# Predictions of a model fitted to DFT for real and hypothetical materials

Compound	Space group	Theory	Charge-current spin polarization Pj [%]
tetragonal Al6PtRhRu4	I4/mmm	ML-r2SCAN meta-GGA	1
Mg2Zr3ScIr12Rh6	P4/mmm	ML-r2SCAN meta-GGA	2
CaNi9Pt2	P4/mbm	ML-r2SCAN meta-GGA	48
monoclinic Au2Co5	C2/m	ML-r2SCAN meta-GGA	71
PuCoAl	P-62m	ML-r2SCAN meta-GGA	-35
TaMn5Cr2Fe4Ir2	F-43m	ML-r2SCAN meta-GGA	14
tetragonal NbPt12RuSi2	P4mm	ML-r2SCAN meta-GGA	4
cubic N2Ni6SnZn	Fm-3m	ML-r2SCAN meta-GGA	4
ScSrIr	Imma	ML-r2SCAN meta-GGA	1
monoclinic CuMo2RhTa4V4	C2/c	ML-r2SCAN meta-GGA	-3
orthorhombic Fe2Ir6Mg	Pbca	ML-r2SCAN meta-GGA	6
Sc12Zn5Mo2Ir5	P2/c	ML-r2SCAN meta-GGA	4
monoclinic MnNi2Se6	C2/m	ML-r2SCAN+rVV10	38
tetragonal CoTi2Zn	P4/mmm	ML-r2SCAN meta-GGA	32
Y3Co2Ir	P4/mmm	ML-r2SCAN meta-GGA	38
orthorhombic NbNi16O4V3	Pmma	ML-r2SCAN meta-GGA	4